Machine-learning estimates, not calculations

Crystal; Theory; Work of separation W_sep [J/m2]
Pm-3m KZnF3(100) on Pa-3 RuSe2(100); estimated r²SCAN+rVV10; 0.77
Cmc21 Mg2PN3(100) on P63/mmc MoS2(0001); estimated r²SCAN+rVV10; 0.48
cubic ZrO2(110) grown on zinc-blende AgI(110); estimated r²SCAN+rVV10; 0.63
B2 TlCl(110) grown on HfO2(010) (Pbca); estimated r²SCAN+rVV10; 1.04